{"compound": "Zr₁₁InGa₃Ir₁₃ intermetallic", "space_group": "P-4m2", "method": "ML-r²SCAN", "mean interband ε″ (800–2500 nm)": 27.5}
{"compound": "MgSb2", "space_group": "P6/mmm", "method": "ML-r²SCAN", "mean interband ε″ (800–2500 nm)": 28.3}
{"compound": "U3SnBi", "space_group": "Cmmm", "method": "ML-r2SCAN+rVV10", "mean interband ε″ (800–2500 nm)": 35.1}
{"compound": "BaPdAgBi2", "space_group": "P21/m", "method": "ML-r2SCAN+rVV10", "mean interband ε″ (800–2500 nm)": 29.4}
{"compound": "calcium yttrium aluminum arsenide (CaY₂Al₄As₃)", "space_group": "P-4m2", "method": "ML-r²SCAN", "mean interband ε″ (800–2500 nm)": 29.3}
{"compound": "N5Ag2Zn", "space_group": "P4/mbm", "method": "ML-r²SCAN", "mean interband ε″ (800–2500 nm)": 11.6}
{"compound": "CaMg14Al", "space_group": "Amm2", "method": "ML-r²SCAN", "mean interband ε″ (800–2500 nm)": 78.6}
{"compound": "CaRh", "space_group": "Cmcm", "method": "ML-r²SCAN", "mean interband ε″ (800–2500 nm)": 16.0}
{"compound": "Mn₅Co₄Ru intermetallic", "space_group": "P4/mmm", "method": "ML-r²SCAN", "mean interband ε″ (800–2500 nm)": 34.9}
{"compound": "potassium manganese selenide (KMnSe₂)", "space_group": "I-4m2", "method": "ML-r2SCAN+rVV10", "mean interband ε″ (800–2500 nm)": 4.8}
{"compound": "La₅Ni₂Au₅ intermetallic", "space_group": "C2/m", "method": "ML-r²SCAN", "mean interband ε″ (800–2500 nm)": 40.1}
{"compound": "Mg₆IrRh₅ intermetallic", "space_group": "Cmmm", "method": "ML-r²SCAN", "mean interband ε″ (800–2500 nm)": 15.2}
{"compound": "CaCu2As2", "space_group": "P2/m", "method": "ML-r²SCAN", "mean interband ε″ (800–2500 nm)": 16.5}
{"compound": "Sc₆MgCu₅ intermetallic", "space_group": "Cmmm", "method": "ML-r²SCAN", "mean interband ε″ (800–2500 nm)": 25.8}
{"compound": "GaPt₂Al₁₀ intermetallic", "space_group": "Cmcm", "method": "ML-r²SCAN", "mean interband ε″ (800–2500 nm)": 72.2}
{"compound": "YIr2Nb7", "space_group": "I4/mmm", "method": "ML-r²SCAN", "mean interband ε″ (800–2500 nm)": 56.9}
{"compound": "La3Mg4Ru4", "space_group": "Immm", "method": "ML-r²SCAN", "mean interband ε″ (800–2500 nm)": 44.0}
{"compound": "barium rhodium niobium fluoride (BaRhNbF)", "space_group": "P4/nmm", "method": "ML-r²SCAN", "mean interband ε″ (800–2500 nm)": 14.1}
{"compound": "BiPd₆In₆ intermetallic", "space_group": "P-1", "method": "ML-r²SCAN", "mean interband ε″ (800–2500 nm)": 51.4}
{"compound": "Ra₂MgMn intermetallic", "space_group": "P4/mmm", "method": "ML-r²SCAN", "mean interband ε″ (800–2500 nm)": 26.6}
{"compound": "Y₂MgZn₄Ga₃ intermetallic", "space_group": "P-4m2", "method": "ML-r²SCAN", "mean interband ε″ (800–2500 nm)": 28.3}
{"compound": "strontium nickel copper germanide (Sr₂NiCu₃Ge₄)", "space_group": "P-4m2", "method": "ML-r²SCAN", "mean interband ε″ (800–2500 nm)": 31.2}
{"compound": "Mg₄Nb₆SN₈", "space_group": "Pmmn", "method": "ML-r²SCAN", "mean interband ε″ (800–2500 nm)": 13.5}
{"compound": "calcium nickel carbide (CaNiC₂)", "space_group": "Amm2", "method": "ML-r²SCAN", "mean interband ε″ (800–2500 nm)": 3.3}
{"compound": "LuNiSiC", "space_group": "P4/nmm", "method": "ML-r²SCAN", "mean interband ε″ (800–2500 nm)": 15.6}
{"compound": "NiPdCuAl intermetallic", "space_group": "F-43m", "method": "ML-r²SCAN", "mean interband ε″ (800–2500 nm)": 15.1}
{"compound": "MnCd2Pd9", "space_group": "P4/mmm", "method": "ML-r²SCAN", "mean interband ε″ (800–2500 nm)": 36.8}
{"compound": "MgCuGa₃ intermetallic", "space_group": "P6₃/mmc", "method": "ML-r²SCAN", "mean interband ε″ (800–2500 nm)": 65.4}
{"compound": "titanium copper carbide (TiCu₃C)", "space_group": "Cmcm", "method": "ML-r²SCAN", "mean interband ε″ (800–2500 nm)": 31.8}
{"compound": "Y₄PtGa intermetallic", "space_group": "Cmc2₁", "method": "ML-r²SCAN", "mean interband ε″ (800–2500 nm)": 35.3}
{"compound": "Ca₂Ni₄GeP₃", "space_group": "P-4m2", "method": "ML-r²SCAN", "mean interband ε″ (800–2500 nm)": 27.3}
{"compound": "Pt₄ZnSn intermetallic", "space_group": "Pmma", "method": "ML-r²SCAN", "mean interband ε″ (800–2500 nm)": 45.2}